Machine-learning estimates, not calculations

| Formula | Theory | Remark | Ideal work of separation [J/m²] |
|---|---|---|---|
| cubic MgSe2 (100)/tetragonal SrHBr (001) | estimated r²SCAN+rVV10 | - | 0.22 |
| CaWO4 (001)/CuAu (101) interface | estimated r²SCAN+rVV10 | this method failed a lab check: a work of adhesion's change between two substrates | 0.43 |
| cubic BaNbO3 (110)/monoclinic TaAs2 (20-1) | estimated r²SCAN+rVV10 | - | 1.2 |
| hexagonal PdTe (10-10)/TiSi2 (001) (Cmcm) | estimated r²SCAN+rVV10 | - | 1.73 |